These calculated values have been blurred a little, so none is exact.

Evaluating the migration barrier along [0 0 1] for B migration by the interstitial mechanism in Si2N2O (Cmc21, orthorhombic, charge +3) with approximate r2SCAN gives 1.1 eV.
In the case of Ar diffusing interstitially in GaP (net charge 0), the three-dimensional migration energy from approximate r2SCAN is about 0.37 eV.
Approximate r2SCAN puts the three-dimensional migration energy for Ti diffusing interstitially in InP (net charge +4) at 1.83 eV.
The value we adopt for the approximate r2SCAN three-dimensional migration energy of La diffusing interstitially in GaP (triply positive) is 1.13 eV.
For a system consisting of S diffusing interstitially in 3C-SiC (net charge 0) (remark: r2SCAN's barrier changed by +0.32 eV from the smaller supercell to the larger, so it may not be converged in the cell's size), the approximate r2SCAN three-dimensional migration energy is about 0.99 eV.
The table lists the approximate r2SCAN migration barrier along [0 0 1] for In diffusing interstitially in zircon-type ZrSiO4 (triply positive) as 0.9 eV.
Within approximate r2SCAN, the migration barrier along [0 1 0] for the F–vacancy pair moving on the N sublattice in orthorhombic Si2N2O (triply positive) (remark: r2SCAN's barrier changed by -0.31 eV from the smaller supercell to the larger, so it may not be converged in the cell's size; The guest and the vacancy have formal charges of one sign, so they may repel, and be kept together only by the definition; At the highest saddle the closed shell isn't the lowest electronic state) comes to 4.0 eV.
Within approximate HSE06, the E_mig within the (0 0 1) plane for Cl diffusing interstitially in 4H-SiC (singly positive) comes to 2.1 eV.
In approximate r2SCAN, the three-dimensional migration energy associated with the Zr–vacancy pair moving on the Ti sublattice in hcp Ti is 0.7 eV.
According to approximate r2SCAN, the migration barrier along [0 1 0] for Cr diffusing interstitially in orthorhombic YF3 (triply positive, unpaired electrons: 3) (remark: The lowest form's or the saddle's largest moves, in the smaller cell and then in HSE06, add up to over 0.8 Å, so HSE06's value is less sure) equals about 2.85 eV.
The three-dimensional migration energy for Ga migration by the interstitial mechanism in InP (F-43m, zinc-blende, charge +1), according to approximate HSE06, is 1.00 eV.
With exchange and correlation described by approximate HSE06, the E_mig within the (0 0 1) plane for La diffusing interstitially in bulk 2H-WSe2 (triply positive) (remark: r2SCAN's barrier changed by -0.38 eV from the smaller supercell to the larger, so it may not be converged in the cell's size) is 2.06 eV.
The three-dimensional migration energy that approximate r2SCAN assigns to Zr diffusing interstitially in ZnSe (doubly positive, unpaired electrons: 2) (remark: The search reached its limit of time before it had tried every likely hop, so a lower path is likelier than usual; If the spin changes on the way, to 0 unpaired electrons, the barrier in r2SCAN could be as low as 0.74 eV; If the spin changes on the way, to 0 unpaired electrons, the barrier in HSE06 could be as low as 0.90 eV) is about 1.1 eV.
Q: What is the approximate r2SCAN E_mig within the (0 0 1) plane for P diffusing interstitially in ZnO (triply positive) (remark: In r2SCAN a form with the displaced host atom further from the guest, or the host further rearranged, lies up to 0.3 eV below the lowest compact form; At the lowest form or the saddle a carrier is only weakly bound, and spreads over much of the supercell)? A: about 1.51 eV.
The approximate HSE06 three-dimensional migration energy for Pt migration by the interstitial mechanism in Y2O3 (Ia-3, bixbyite, charge 0) is 1.86 eV.
